Q: What does ML-r2SCAN+rVV10 shifted to the HSE06 gap give for Ag1 Bi2 K4 (space group C222₁, no. 20)?
A: The threshold energy for direct absorption of 10 per micrometer is 1.47 eV.

Q: What does ML-r2SCAN+U shifted to the HSE06 gap give for Cr9 Ga3 O19 Sr1 (space group P6₃mc, no. 186)?
A: The threshold energy for direct absorption of 10 per micrometer is 4.65 eV.

Q: What does ML-r2SCAN shifted to the HSE06 gap give for Ca1 Mg2 P2 (space group P-3m1, no. 164)?
A: The threshold energy for direct absorption of 10 per micrometer is 3.33 eV.

Task: estimate the ML-r2SCAN shifted to the HSE06 gap result for Be1 Cs1 O4 Sb1 (space group Pna2₁, no. 33).
Answer: threshold energy for direct absorption of 10 per micrometer 5.68 eV

Q: What does ML-r2SCAN+U shifted to the HSE06 gap give for Cd1 Mg14 Pd1 S16 (space group P4/mmm, no. 123)?
A: The threshold energy for direct absorption of 10 per micrometer is 2.81 eV.

Q: What does ML-r2SCAN+rVV10 shifted to the HSE06 gap give for B13 Cl2 H10 N2 Pt1 S1 (space group P-1, no. 2)?
A: The threshold energy for direct absorption of 10 per micrometer is 3.31 eV.

Q: What does ML-r2SCAN+rVV10 shifted to the HSE06 gap give for Br8 Fr2 Hg1 Pd1 (space group P2₁2₁2₁, no. 19)?
A: The threshold energy for direct absorption of 10 per micrometer is 1.93 eV.

Q: What does ML-r2SCAN shifted to the HSE06 gap give for O4 Sn1 Sr2 (space group P4₂/ncm, no. 138)?
A: The threshold energy for direct absorption of 10 per micrometer is 5.67 eV.

Task: estimate the ML-r2SCAN+U+rVV10 shifted to the HSE06 gap result for Br18 Cl2 Fe2 Hf2 Ni3 (space group P1, no. 1).
Answer: threshold energy for direct absorption of 10 per micrometer 2.93 eV

Task: estimate the ML-r2SCAN shifted to the HSE06 gap result for Ba1 Ge2 Sr3 (space group Pmc2₁, no. 26).
Answer: threshold energy for direct absorption of 10 per micrometer 1.41 eV

Task: estimate the ML-r2SCAN shifted to the HSE06 gap result for NaSb2O4(PO4) (space group P21/m).
Answer: threshold energy for direct absorption of 10 per micrometer 5.47 eV

Task: estimate the ML-r2SCAN+rVV10 shifted to the HSE06 gap result for S1 Te1 (space group Fddd, no. 70).
Answer: threshold energy for direct absorption of 10 per micrometer 2.17 eV

Q: What does ML-r2SCAN+U shifted to the HSE06 gap give for Ba1 F6 Mg1 V1 (space group P-31c, no. 163)?
A: The threshold energy for direct absorption of 10 per micrometer is 8.36 eV.

Q: What does ML-r2SCAN shifted to the HSE06 gap give for Bi15 Ga1 O27 Pb2 (space group Pm, no. 6)?
A: The threshold energy for direct absorption of 10 per micrometer is 3.48 eV.

Task: estimate the ML-r2SCAN shifted to the HSE06 gap result for Al1 Lu1 O6 Te1 (space group P-31c, no. 163).
Answer: threshold energy for direct absorption of 10 per micrometer 6.17 eV

Q: What does ML-r2SCAN shifted to the HSE06 gap give for Cl5 Cs1 Mg2 (space group Cmcm, no. 63)?
A: The threshold energy for direct absorption of 10 per micrometer is 7.41 eV.

Task: estimate the ML-r2SCAN+rVV10 shifted to the HSE06 gap result for CsBaInAs2 (space group C2/m).
Answer: threshold energy for direct absorption of 10 per micrometer 2.05 eV

Q: What does ML-r2SCAN+rVV10 shifted to the HSE06 gap give for C₃H₄BN₂Cl₃ (space group P-1, no. 2)?
A: The threshold energy for direct absorption of 10 per micrometer is 6.32 eV.

Q: What does ML-r2SCAN+U shifted to the HSE06 gap give for F1 O3 V1 Zn1 (space group C2/m, no. 12)?
A: The threshold energy for direct absorption of 10 per micrometer is 4.46 eV.

Q: What does ML-r2SCAN+U shifted to the HSE06 gap give for Mg1 Mn3 O8 Sc1 (space group Cm, no. 8)?
A: The threshold energy for direct absorption of 10 per micrometer is 3.75 eV.

Task: estimate the ML-r2SCAN shifted to the HSE06 gap result for C1 Mg1 N2 (space group R-3m, no. 166).
Answer: threshold energy for direct absorption of 10 per micrometer 6.41 eV

Task: estimate the ML-r2SCAN+rVV10 shifted to the HSE06 gap result for CuAsS2 (space group Pnma).
Answer: threshold energy for direct absorption of 10 per micrometer 1.98 eV

Q: What does ML-r2SCAN+rVV10 shifted to the HSE06 gap give for Cl1 H12 N2 O2 Sb1 Si18 (space group P-1, no. 2)?
A: The threshold energy for direct absorption of 10 per micrometer is 2.83 eV.